Machine-learning estimates for known or invented materials (not simulated directly)

With ML-r2SCAN with HSE06 band edges, we obtain for a S self-interstitial in olivine-type Ca2GeS4 (in the growth that favours it most) (remark: further charges may be stable) a midgap formation energy of 1.0 eV.
Calculations on a H-on-Te substitution in ordered Mg0.75Hg0.25Te (space group P-43m) with an ML model of the study of a defect (r2SCAN+rVV10, against HSE06's band edges, with one trapped carrier's self-interaction removed) (remark: further charges may be stable) yield a ΔHf of the defect at EF = E_VBM + Eg/2 in its most favorable growth limit of 2.0 eV.
With ML-r2SCAN with HSE06 band edges, we obtain for a N-on-Ga antisite defect in ordered Ga0.5Al0.5N (space group R3m) (in the growth that favours it most) (remark: further charges may be stable) a midgap formation energy of 8.7 eV.
With an ML model of the study of a defect (r2SCAN, against HSE06's band edges), we obtain for an interstitial H atom in ordered In1.5Ga0.5O3 (space group Ia-3) (remark: further charges may be stable) a ΔHf of the defect at EF = E_VBM + Eg/2 in its most favorable growth limit of -0.4 eV.
With an ML model of the study of a defect (r2SCAN+rVV10, against HSE06's band edges), we obtain for an As-on-Se substitution in Sc2GeSe4 (space group Fd-3m) (remark: further charges may be stable) a ΔHf of the defect at EF = E_VBM + Eg/2 in its most favorable growth limit of 0.8 eV.
With ML-r2SCAN+rVV10 with HSE06 band edges, we obtain for a Si-on-P substitution in strontium zinc bismuth phosphide Sr2ZnBiP (space group P2_1/m) (in the growth that favours it most) (remark: further charges may be stable) a midgap formation energy of 1.2 eV.
With an ML model of the study of a defect (r2SCAN, against HSE06's band edges), we obtain for Te on Sn's site in Ti2SnO6 (space group P-31m) (remark: further charges may be stable) a ΔHf of the defect at EF = E_VBM + Eg/2 in its most favorable growth limit of -0.5 eV.
Calculations on an Y-on-Li substitution in Li3Cu2SbO6 (space group C2/m) (in the growth that favours it most) with ML-r2SCAN with HSE06 band edges (remark: further charges may be stable) yield a midgap formation energy of 1.9 eV.
Calculations on an Al-on-Ga antisite defect in zinc aluminum gallium oxide Zn3AlGaO6 (space group R3m) (in the growth that favours it most) with ML-r2SCAN with HSE06 band edges (remark: further charges may be stable) yield a midgap formation energy of 0.0 eV.
With ML-r2SCAN with HSE06 band edges, we obtain for a La-on-Ca substitution in CaAl2Si2O8 (space group P-1) (in the growth that favours it most) (remark: further charges may be stable) a midgap formation energy of -0.8 eV.
Calculations on a La-on-Ni antisite defect in lanthanum nickel indium sulfide La3NiInS7 (space group P6_3) (in the growth that favours it most) with ML-r2SCAN with HSE06 band edges (remark: further charges may be stable) yield a midgap formation energy of 1.9 eV.
Calculations on an interstitial H atom in lanthanum yttrium oxide LaY7O12 (space group C2/c) (in the growth that favours it most) with ML-r2SCAN with HSE06 band edges (remark: further charges may be stable) yield a midgap formation energy of 0.9 eV.
Calculations on a S-on-P substitution in barium tin phosphide Ba3Sn2P4 (space group P2_1/c) (in the growth that favours it most) with ML-r2SCAN+rVV10 with HSE06 band edges (remark: further charges may be stable) yield a midgap formation energy of 0.5 eV.
With ML-r2SCAN with HSE06 band edges, we obtain for an interstitial H atom in Zn2Ge2AsP3 (space group C2) (in the growth that favours it most) (remark: further charges may be stable) a midgap formation energy of 1.8 eV.
With ML-r2SCAN+rVV10 with HSE06 band edges, we obtain for a Mg-on-Sc substitution in ScSbSe3 (space group P2_1/m) (in the growth that favours it most) (remark: further charges may be stable) a midgap formation energy of -0.4 eV.
With an ML model of the study of a defect (r2SCAN+rVV10, against HSE06's band edges), we obtain for an interstitial H atom in Cu3Hg2Be2Ga3Te10 (space group C2) (remark: further charges may be stable) a ΔHf of the defect at EF = E_VBM + Eg/2 in its most favorable growth limit of 1.7 eV.